Predictions of a model fitted to DFT

Q: What does ML-r²SCAN+rVV10 give for amorphous Mg67Pb20Ta13 oxynitride with 47% N (remark: a learned potential made the glass)?
A: The formation energy is -1.8 eV/atom.

Task: estimate the ML-r2SCAN result for CuCoSc2 (space group Fm-3m, cubic).
Answer: plasma frequency 4.4 eV

Q: What does ML-r2SCAN give for the (N_O + O_N) defect complex in Ti3O3N2 (space group Cmcm, orthorhombic) (charge: 0)?
A: The energy to exchange two nearby atoms is -0.1 eV.

Task: estimate the ML-r²SCAN+rVV10 result for a-SnO2–ZnO–In2O3 (50.5 mol% SnO2, 44.2 mol% ZnO, 5.3 mol% In2O3) (remark: a learned potential made the glass).
Answer: density 6.3 g/cm³

Task: estimate the ML-r²SCAN+rVV10 result for SnUTe4 (space group Cmc2_1, orthorhombic).
Answer: predicted band gap 0.3 eV

Q: What does ML-r2SCAN give for amorphous SiO2/HfO2 with a mixed-oxide dipole layer (50% Ba, 50% Eu) (remark: a learned potential made the glass; this method failed a lab check; the HfO2 is largely crystalline)?
A: The threshold shift is -0.97 V.

Q: What does ML-HSE06 give for SiSn3GeSe10 (space group Pnma)?
A: The predicted band gap is 1.4 eV.

Task: estimate the ML-r²SCAN+rVV10 result for amorphous Zn76Hf13Ga11 oxide (remark: a learned potential made the glass).
Answer: Young's modulus 98 GPa

Task: estimate the ML-r2SCAN result for Pt16Ir16MoCr30Nb (113) (space group C2, monoclinic).
Answer: surface energy 2.4 J/m²

Q: What does ML-r²SCAN with HSE06 band edges give for substitutional Cl on the O site in lutetium niobate (LuNbO4) (space group P2/c, monoclinic) (Δμ at the growth limit of lowest defect ΔHf) (remark: further charges may be stable)?
A: The formation energy with Fermi level in mid gap is 1.2 eV.

Task: estimate the ML-r²SCAN+rVV10 result for Mo(111)/1L MoSi2N4.
Answer: unrelaxed work of separation 0.5 J/m²

Task: estimate the ML-r²SCAN with hybrid band edges result for amorphous B1O0.6N0.6 on monolayer WS2 (remark: a learned potential made the glass; this method failed a lab check).
Answer: electron barrier 2.6 eV